Rough figures, taken from calculations and perturbed at random

Within approximate HSE06, nitrogen substituting for oxygen in monoclinic HfO2 is found to have a +2/-1 thermodynamic level below the CBM of 4.32 eV.

B occupying one C site directly beside Be occupying one C site in C (space group Fd-3m) was studied in approximate HSE06, where its depth of the -1/-2 level below the CBM equals 1.99 eV.

Substitutional F on the O sublattice next to N on the O site in corundum (Al2O3) was studied in approximate HSE06 (remark: F_O–N_O(+4) may not be converged; the host may rearrange around F_O–N_O(+4)), where its energy of the +4/+3 transition below the conduction band bottom equals 7.2 eV.